compound	theory	remark	work of adhesion (Wad) [J m⁻²]
bilayer TaS4Br	ML-r2SCAN+rVV10	this method failed a lab check	0.254
2L-As4Te3Se3	ML-r2SCAN+rVV10	this method failed a lab check	0.332
2L-SbGaO3	ML-r2SCAN+rVV10	this method failed a lab check	0.423
2L-Cd3Si2O5(OH)4	ML-r2SCAN+rVV10	this method failed a lab check	0.411
2L-Pd2TlS3	ML-r2SCAN+rVV10	this method failed a lab check	0.501
2L-PtRhTe4	ML-r2SCAN+rVV10	this method failed a lab check	0.753
2L-V2S	ML-r2SCAN+rVV10	this method failed a lab check	0.518
2L-NbPdS5	ML-r2SCAN+rVV10	this method failed a lab check	0.346
2L-PbAs2Se4	ML-r2SCAN+rVV10	this method failed a lab check	0.323
bilayer TaFeTe4	ML-r2SCAN+rVV10	this method failed a lab check	0.360
bilayer Sb2Se2S	ML-r2SCAN+rVV10	this method failed a lab check	0.297
2L-CuI(OH)	ML-r2SCAN+rVV10	this method failed a lab check	0.347